Surrogate-model predictions

According to surrogate r2SCAN+rVV10, the LiGa (111) [Fd-3m]/Ga4GeO8 (20-1) [C2/m] interface (remark: this method failed a lab check: work of separation) has an interface separation energy of 0.9 J/m². At the surrogate r2SCAN+rVV10 level, the InGaAs2 (100) [P-4m2] [zincblende (110)]/Ba2CaWO6 (112) [I4/m] interface shows an interface separation energy of 0.93 J/m². According to surrogate r2SCAN+rVV10, the AuSn (10-11) [P6_3/mmc]/Nb5Se4 (110) [I4/m] interface has an interface separation energy of 1.07 J/m². At the surrogate r2SCAN+rVV10 level, F-43m SiGe(110) on Fm-3m K2SnCl6(110) shows an interface separation energy of 0.69 J/m².